Estimates from a network trained on simulations for possibly hypothetical materials (not first-principles results):

compound  symmetry  method  hole eff. mass [mₑ]
AsCa<sub>3</sub>Ge<sub>3</sub>N<sub>4</sub>  Pccn, orthorhombic  ML-DFT (r2SCAN)  0.96